| Crystal | Space group | System | Functional | Remark | Result |
|---|---|---|---|---|---|
| Na3Li3Cr2O8 | P4/mbm, #127 | - | ML-r2SCAN+U and PBEsol+U | - | ion-clamped dielectric constant 3.5 |
| Pt2AuAl | P4/nmm | - | ML-DFT-r2SCAN | - | E_form -0.6 eV atom⁻¹ |
| Y2GaFeO6 | P21/c | - | ML-r2SCAN+U | without LO-TO splitting | highest optical phonon frequency at Γ 664 1/cm |
| amorphous Si-Ti-O-N (cation ratio Si:Ti = 64:36, N/(N+O) = 0.22) | - | - | ML-r2SCAN with HSE06's shift | a learned potential made the glass; this method failed a lab check | predicted Tauc band gap 3.8 eV |
| Rb3LiMn2Cl9 | P-3m1 | - | ML-r2SCAN+U+rVV10 | - | unscreened plasma frequency 0.8 eV |
| ZnAl2GeN4 (010) | Pc, #7 | - | ML-DFT-r2SCAN | - | E_surf 2.1 J/m2 |
| Ba0.5Sr0.5Hf0.25Sn0.75O3/Ba0.5Pb0.5Sn0.5Ti0.5O3 on SrTiO3(001) | - | - | an ML model of a dielectric-dependent hybrid + spin-orbit coupling | this method failed a lab check | VBO (Ba0.5Sr0.5Hf0.25Sn0.75O3 relative to Ba0.5Pb0.5Sn0.5Ti0.5O3) -1.1 eV |
| Nd2NiS5 | P4/nmm | (001) surface | ML-RPBE | - | DFT-RPBE adsorption energy E_ads of N 1.8 eV |
| SrCaFe4O7 | Cc | - | ML-r2SCAN+U | - | effective mass of holes 19 mₑ |
| Rb2LiBiCl6 | I4/m, #87 | - | ML-r2SCAN+rVV10 | - | predicted E_gap 4.0 eV |
| Ag2Au3Sb | Cmmm | - | ML-DFT-r2SCAN | - | E_form 0.0 eV atom⁻¹ |
| amorphous Ge33As35Sb32 | - | - | ML-r2SCAN+rVV10 | a learned potential made the glass | mass density 5.5 g/cc |
| Li2MgBr4 | Cmmm, #65 | - | ML-DFT-r2SCAN | - | bulk modulus B_0 22 GPa |
| Pr2BC (112) | C2/m, #12 | - | ML-DFT-r2SCAN | - | E_surf 0.8 J/m2 |
| Sc13Zr3 | Amm2, #38 | - | ML-DFT-r2SCAN | - | unscreened plasma frequency 1.9 eV |
| interface between CoAl(110) and Si-ended V3Si(111) | - | - | ML-r2SCAN+rVV10 | this method failed a lab check | ideal work of separation (W_sep) 3.7 J/m2 |